A fitted model's guesses for known or invented materials (not first-principles results)

ML-r²SCAN shifted to the HSE06 gap + spin-orbit coupling run on orthorhombic Sr2BiInS5 (strontium bismuth indium sulfide) (Cmc2_1) finished: optical absorption edge at 10 μm⁻¹ (direct transitions only) = 2.78 eV